Surrogate-model predictions

## P-62m Pd2Si(11-21) on Pnma GeSe(100)
ML-r2SCAN+rVV10 results
remark: this method failed a lab check: work of separation
work of separation: 0.9 J/m²

## P63mc AlN(11-20) on R-3 MgTiO3(01-12)
ML-r2SCAN+rVV10 results
work of separation: 3.2 J/m²

## RuO2(100)/Sb(0001) interface
ML-r2SCAN+rVV10 results
remark: this method has passed no lab check, and failed one on pairs that react
work of separation: 0.7 J/m²

## Cmcm ZrSi2(010)/C2/m As2Te3(100) stack
ML-r2SCAN+rVV10 results
remark: this method failed a lab check: work of separation
work of separation: 2.2 J/m²

## Im-3m W(100) on Fm-3m ErSb(100)
ML-r2SCAN+rVV10 results
work of separation: 3.5 J/m²

## Im-3m Na(110) on Immm Sr2PdO3(001)
ML-r2SCAN+rVV10 results
remark: this method failed a lab check: work of separation
work of separation: 0.6 J/m²

## Fm-3m Ag(110)/Pnnm RuP2(010) stack
ML-r2SCAN+rVV10 results
remark: this method failed a lab check: work of separation
work of separation: 1.7 J/m²

## R-3m LaSb5O12(10-14) on Pm-3m CsBr(110)
ML-r2SCAN+rVV10 results
work of separation: 0.5 J/m²

## Pa-3 MgSe2(100)/R-3m NaTmS2(0001) stack
ML-r2SCAN+rVV10 results
work of separation: 0.4 J/m²

## W2C(111)/Pd(111) interface
ML-r2SCAN+rVV10 results
remark: this method has passed no lab check, and failed one on pairs that react
work of separation: 4 J/m²

## P4/nmm TmOI(001)/Fm-3m CaO(100) stack
ML-r2SCAN+rVV10 results
work of separation: 0.3 J/m²

## F-43m ZnS(111)B/Fd-3m Si(111) stack
ML-r2SCAN+rVV10 results
work of separation: 1.6 J/m²